Estimated by a model fitted to DFT

We ran estimated r2SCAN on Na on Ta moving with a neighbouring V_Ta in TaN (WC-type) and found that its migration barrier is 3.54 eV.

When interstitial Ni atoms carrying total charge +2 in BAs (zinc-blende) is calculated with surrogate r2SCAN, the migration barrier is 1.72 eV.

We ran surrogate r2SCAN on the +2 state of the interstitial Ba atom in orthorhombic Si2N2O and found that its long-range migration barrier is 1.37 eV.

When interstitial Re in the +5 charge state in Ga2O3 (β-phase) is calculated with ML-HSE06, the energy barrier for diffusion (excluding formation) is 1.59 eV.

When substitutional N on the O sublattice diffusing with a O vacancy in the -1 charge state in SrTiO3 (tetragonal) is calculated with surrogate HSE06, the energy barrier for diffusion (excluding formation) is 2.29 eV.

When mobile interstitial S [+2] in YOF (R-3m) (rhombohedral) is calculated with estimated HSE06, the energy barrier for diffusion (excluding formation) is 1.44 eV.

When C substituting O and migrating via a O vacancy carrying total charge -2 in BeO (P63mc) (wurtzite) is calculated with ML-r2SCAN, the migration enthalpy is 5.3 eV.

We ran ML-estimated r2SCAN on Ta_i with charge +3 in TiO2 (anatase) and found that its migration barrier is 1.66 eV.

We ran ML-estimated r2SCAN on the interstitial Ni atom carrying total charge +1 in ZrSiO4 (I41/amd) (zircon-type) and found that its migration energy is 0.32 eV.

We ran ML-estimated r2SCAN on Te_O–V_O pair, q = +2 in tetragonal ZrO2 and found that its energy barrier for diffusion (excluding formation) is 2.48 eV.

When B_Ga bound to a nearest-neighbour Ga vacancy [0] in GaSb (F-43m) (zinc-blende) is calculated with ML-r2SCAN, the activation energy for migration is 2.19 eV.

When the O interstitial in the 0 charge state in MoS2 (P63/mmc) (bulk 2H) is calculated with surrogate r2SCAN, the kinetic barrier to long-range diffusion is 1.28 eV.

We ran ML-r2SCAN on Lu_C + V_C complex [+1] in diamond and found that its migration barrier is 10.38 eV.

When Se hopping via vacancies in Si3N4 (P63/m) (β-phase, on N's site, paired with a vacancy of N, charge +2) is calculated with ML-predicted r2SCAN, the migration barrier is 5.11 eV.

When interstitial N diffusion in In2O3 (Ia-3) (bixbyite, charge -1) is calculated with ML-estimated r2SCAN, the activation energy for migration is 1.68 eV.

When substitutional Sn on the C sublattice diffusing with a C vacancy in the -1 charge state in SiC (P63mc) (4H) is calculated with surrogate r2SCAN, the long-range migration barrier is 4.97 eV.

We ran ML-predicted HSE on interstitial vanadium diffusion in bulk 2H-WS₂ (+1 charge state) and found that its migration barrier is 1.21 eV.

When As on the Si site paired with a Si vacancy carrying total charge +2 in Si (diamond-cubic) is calculated with estimated r2SCAN, the activation energy for migration is 1.57 eV.

We ran ML-predicted r2SCAN on interstitial Ge atoms in charge state +2 in zinc-blende ZnSe and found that its kinetic barrier to long-range diffusion is 0.75 eV.

We ran surrogate r2SCAN on substitutional Te on the O sublattice diffusing with a O vacancy in charge state +2 in HfSiO4 (I41/amd) (zircon-type) and found that its migration barrier is 3.48 eV.

We ran surrogate HSE06 on the +1 state of interstitially diffusing In in polar orthorhombic HfO2 and found that its energy barrier for diffusion (excluding formation) is 1.69 eV.

When the Al interstitial with charge +3 in zinc-blende ZnS is calculated with ML-estimated HSE06, the migration barrier is 1.51 eV.

We ran surrogate r2SCAN on interstitial La carrying total charge +3 in GeO2 (rutile) and found that its activation energy for migration is 2.26 eV.

When interstitial Ta with charge +5 in YF3 (Pnma) (orthorhombic) is calculated with surrogate r2SCAN, the long-range migration barrier is 2.61 eV.